compound  method  remark  barrier height for holes going from the first layer to the second layer [eV]
interface of AlAsP (25% P) with AlGaP (68.75% Al), coherently strained to (001)-oriented GaAs  ML-HSE06 + spin-orbit coupling  this method failed a lab check  0.06
interface of InAlAs (68.75% In) with GaAsSb (87.5% Sb), coherently strained to (001)-oriented InAs  ML-HSE06 + spin-orbit coupling  this method failed a lab check  -0.62
interface of InAlAs (18.75% In) with In0.5625Al0.4375As0.9375P0.0625, coherently strained to (110)-oriented AlAs0.4375P0.5625  ML-HSE06 + spin-orbit coupling  this method failed a lab check  -0.32
interface of In0.25Ga0.75As0.1875Sb0.8125 with Al0.875Ga0.125P0.0625Sb0.9375, coherently strained to (001)-oriented In0.0625Ga0.9375Sb  ML-HSE06 + spin-orbit coupling  this method failed a lab check  0.37
interface of CdSeTe (87.5% Te) with HgZnTe (43.75% Hg), coherently strained to (001)-oriented CdTe  ML-HSE06 + spin-orbit coupling  this method failed a lab check  -0.36
interface of ZnO with Mg0.1875Cd0.25Zn0.5625O, coherently strained to (0001)-oriented Mg0.3125Zn0.6875O  ML-HSE06 + spin-orbit coupling  this method failed a lab check  0.10
Zn0.25Cd0.75Se/In0.6875Al0.3125As0.75Sb0.25 on Zn0.25Cd0.75Se(001)  ML-HSE06 + spin-orbit coupling  this method failed a lab check  -1.01
interface of InAlAs (12.5% In) with GaAs, coherently strained to (110)-oriented In0.1875Ga0.8125As  ML-HSE06 + spin-orbit coupling  this method failed a lab check  -0.52
interface of InGaP (43.75% In) with Zn0.1875Cd0.8125S0.625Te0.375, coherently strained to (001)-oriented GaAs  ML-HSE06 + spin-orbit coupling  this method failed a lab check  -0.25
interface of In0.4375Ga0.5625As0.6875P0.3125 with In0.4375Al0.5625As0.1875P0.8125, coherently strained to (001)-oriented In0.375Ga0.625As  ML-HSE06 + spin-orbit coupling  this method failed a lab check  0.45
interface of SiGe (87.5% Ge) with AlGaAs (93.75% Al), coherently strained to (001)-oriented GaAs  ML-HSE06 + spin-orbit coupling  this method failed a lab check  1.10
interface of SiGe (53.125% Ge) with Sn, coherently strained to (001)-oriented GaAs  ML-HSE06 + spin-orbit coupling  this method failed a lab check  -0.42